Learned estimates of DFT results for real and hypothetical materials (not simulated directly)

Ga2Ni2Ba [P21/c, #14], paired Ba-on-Ga and Ga-on-Ba antisites, charge: 0 by ML-r²SCAN → formation energy of a close antisite pair 3.12 eV
Co10Zr5B3 [P3m1, #156], paired Co-on-Zr and Zr-on-Co antisites, charge: 0 by ML-r²SCAN → formation energy of a close antisite pair 1.64 eV
GaCrPt2 [Fm-3m, #225], paired Pt-on-Cr and Cr-on-Pt antisites, charge: 0 by ML-r²SCAN → formation energy of a close antisite pair 0.67 eV
Al2Nb3C [P4132, #213], paired Al-on-Nb and Nb-on-Al antisites, charge: 0 by ML-r²SCAN → formation energy of a close antisite pair 2.80 eV
Mg4Cd4Se3S5 [P-4m2], Se and Mg on each other's sites, charge: 0 by ML-r2SCAN+rVV10 → formation energy of a close antisite pair 4.55 eV
Ba2Te3O8 [C2/c, #15], paired Te-on-Ba and Ba-on-Te antisites, charge: 0 by ML-r²SCAN → formation energy of a close antisite pair 2.56 eV
Li4C4Bi [P-3m1, #164], paired C-on-Bi and Bi-on-C antisites, charge: 0 by ML-r²SCAN → formation energy of a close antisite pair 4.25 eV
NbAl2O5 [P-1, #2], paired Al-on-O and O-on-Al antisites, charge: 0 by ML-r²SCAN → formation energy of a close antisite pair 9.74 eV
C20H20F6O4SbS12 [P-1], F and O on each other's sites, charge: 0 by ML-r2SCAN+rVV10 → formation energy of a close antisite pair 2.03 eV
Sr3MoO6 [R-3], Mo and Sr on each other's sites, charge: 0 by ML-r²SCAN → formation energy of a close antisite pair 3.74 eV
Ga5Sc3O12 [Ia-3d, #230], paired Ga-on-Sc and Sc-on-Ga antisites, charge: 0 by ML-r²SCAN → formation energy of a close antisite pair 1.97 eV
RhGa7Mg2Nd [P-3m1, #164], paired Rh-on-Ga and Ga-on-Rh antisites, charge: 0 by ML-r²SCAN → formation energy of a close antisite pair 0.94 eV
Zr2S3 [Fddd, #70], paired Zr-on-S and S-on-Zr antisites, charge: 0 by ML-r²SCAN → formation energy of a close antisite pair 7.86 eV
BaSiBi2 [P4/mmm, #123], paired Bi-on-Ba and Ba-on-Bi antisites, charge: 0 by ML-r²SCAN → formation energy of a close antisite pair 1.64 eV
MnSiN2 [Pna21, #33], paired Mn-on-Si and Si-on-Mn antisites, charge: 0 by ML-r²SCAN → formation energy of a close antisite pair 2.78 eV
Cd7HgTe8 [F-43m, #216], paired Cd-on-Hg and Hg-on-Cd antisites, charge: 0 by ML-r2SCAN+rVV10 → formation energy of a close antisite pair -0.04 eV
TiHfBa2S6 [Fm-3m, #225], paired Ba-on-S and S-on-Ba antisites, charge: 0 by ML-r2SCAN+rVV10 → formation energy of a close antisite pair 6.48 eV
Al2Sr2O5 [Pbam, #55], paired O-on-Al and Al-on-O antisites, charge: 0 by ML-r²SCAN → formation energy of a close antisite pair 7.93 eV
Sn2CaAs2 [R-3m, #166], paired Sn-on-Ca and Ca-on-Sn antisites, charge: 0 by ML-r2SCAN+rVV10 → formation energy of a close antisite pair 1.07 eV
In8FeLa2 [P4/mmm, #123], paired Fe-on-In and In-on-Fe antisites, charge: 0 by ML-r²SCAN → formation energy of a close antisite pair 1.32 eV
PdSi [P63/mmc, #194], paired Si-on-Pd and Pd-on-Si antisites, charge: 0 by ML-r²SCAN → formation energy of a close antisite pair 1.83 eV
cotunnite-type MgH2, paired Mg-on-H and H-on-Mg antisites, charge: 0 by ML-r²SCAN → formation energy of a close antisite pair 3.70 eV
CaCdGe2P4 [I-4], Cd and Ca on each other's sites, charge: 0 by ML-r2SCAN+rVV10 → formation energy of a close antisite pair 0.20 eV
ReAl6 [Cmcm], Al and Re on each other's sites, charge: 0 by ML-r²SCAN → formation energy of a close antisite pair 1.99 eV